ML-HSE06 with spin-orbit coupling where it matters, over all directions predicts that Cs3AsO4 [Pnma] has an effective mass of electrons of 0.43 mₑ.
ML-r2SCAN+U gives K2Ni2Si2O7 [P-31m] an effective mass of electrons of 12.9 mₑ.
ML-r2SCAN+rVV10 predicts that K3MgTl3I8 [R-3m] has an effective mass of electrons of 0.57 mₑ.
ML-r2SCAN+rVV10 predicts that KPuAgMoI5Cl3 [Pna21] has an effective mass of electrons of 21.0 mₑ.
ML-r2SCAN+rVV10 predicts that calcium thiosilicate [Ama2] has an effective mass of electrons of 0.75 mₑ.
ML-r2SCAN+rVV10 predicts that RbMnFe3SbCl12 [P1] has an effective mass of electrons of 14.0 mₑ.
ML-DFT-r2SCAN gives RbCsIn2O2 [Cm] an effective mass of electrons of 0.57 mₑ.
ML-r2SCAN+rVV10 gives N7H12O10TiS [P-1] an effective mass of electrons of 16.4 mₑ.
ML-DFT-r2SCAN predicts that MgB7 [Imma] has an effective mass of electrons of 0.51 mₑ.
ML-r2SCAN+rVV10 predicts that K2SiTe2S [P-1] has an effective mass of electrons of 1.10 mₑ.
ML-r2SCAN+rVV10 predicts that CsRbS [Pnma] has an effective mass of electrons of 0.34 mₑ.
ML-r2SCAN+U predicts that GaPO4 [Cmcm] has an effective mass of electrons of 0.42 mₑ.
ML-DFT-r2SCAN predicts that Sc3Ta13Zn2Cd9N32 [Pbcn] has an effective mass of electrons of 0.76 mₑ.
ML-DFT-r2SCAN predicts that SrIrF6 [R-3] has an effective mass of electrons of 20.3 mₑ.
ML-r2SCAN+rVV10 gives K2BaCeS4 [Imma] an effective mass of electrons of 31 mₑ.
ML-r2SCAN+U+rVV10 gives FrCs2In3Ni3Cl18 [P312] an effective mass of electrons of 22.2 mₑ.
ML-DFT-r2SCAN gives Ca4SiO6 [R-3c] an effective mass of electrons of 0.93 mₑ.
ML-r2SCAN+rVV10 gives Gd3PS6 [Cmc21] an effective mass of electrons of 2.08 mₑ.
ML-r2SCAN+rVV10 gives BaLi4MgPd2I8Cl8 [I4/mmm] an effective mass of electrons of 0.37 mₑ.
ML-DFT-r2SCAN gives octalithium plumbate [R-3] an effective mass of electrons of 0.74 mₑ.
ML-r2SCAN+rVV10 predicts that Ba4Cr2US9 [P321] has an effective mass of electrons of 7.6 mₑ.
ML-r2SCAN+U gives BaAg2NiF6 [P21/c] an effective mass of electrons of 0.55 mₑ.
ML-r2SCAN+rVV10 gives Fr4Rb3Na3Br10 [C2/m] an effective mass of electrons of 0.37 mₑ.
ML-DFT-r2SCAN gives Ag2Y2HfS6 [P-31m] an effective mass of electrons of 0.80 mₑ.